OsRu₃Si₄ (space group R3̄m) by ML-r2SCAN -> ω_p 6.1 eV
ScPt₃/GaSb(100) stack by ML-r2SCAN -> energy per unit interface area 0.5 J m-2
InYBaO₄ (space group P2₁/c) by ML-r2SCAN -> optical permittivity ε_opt 4.0
Li₃ScTe₃ (space group R3̄) by ML-r2SCAN and r2SCAN+rVV10 -> static k value 14
Pt₅FeGa₃In₃Ca₂ (space group Pmc2₁) by ML-r2SCAN -> incompressibility 110 GPa
AuCa₂Ge₂ (space group C2/m) by ML-r2SCAN -> elastic shear modulus 40 GPa
tetragonal MoSi₂(110) deposited on trigonal MgCl₂(0001), lattice match 2 by ML-r2SCAN+rVV10 with HSE06 band edges (remark: this method failed a lab check) -> φ_Bn 1.9 eV
phenakite-type lithium zinc phosphate by ML-r2SCAN -> incompressibility 85 GPa
amorphous zinc aluminum oxynitride (Al/(Zn+Al) = 0.16, N/(N+O) = 0.25) by ML-r2SCAN (remark: a learned potential made the glass) -> static dielectric constant 12
IrAsO (space group Pca2₁), (010) surface plane, from the bulk band edges by ML-HSE06 -> ionization energy 6.6 eV
Rb₂Mn(SeO₄)₂·6H₂O (space group P2₁/c) by ML-r2SCAN+U -> elastic shear modulus 9 GPa
Sn₄Pt₃NiLa₂ (space group P4̄m2) by ML-r2SCAN -> ω_p 4.4 eV